Properties predicted by machine learning for real and hypothetical materials (not simulated directly)

[ML-DFT-HSE06] YbSb(P2O7)2 in Pna21, No. 33: predicted direct band gap with SOC = 4.32 eV
[ML-DFT-r2SCAN] HfTi2O6 in Cm: phonon contribution to the Helmholtz free energy (T = 1000 K) = -196 meV/atom